A fitted model's guesses for known or invented materials (not simulated directly):

compound & space group & method & remark & result \\
\hline
ZrRuSi–Ge(111) interface & - & ML-r2SCAN with HSE06 band edges & this method failed a lab check & φ_Bn 0.5 eV \\
LaGa2–AlSb(110) interface & - & ML-r2SCAN with HSE06 band edges & this method failed a lab check & φ_Bn 0.8 eV \\
La2CdO4 & P2_1/c & ML-r2SCAN meta-GGA & - & bulk modulus 104 GPa \\
Cu3PdSbSe5(20-3) & P-1 & ML-r2SCAN+rVV10 & - & E_vac − E_F 5.3 eV \\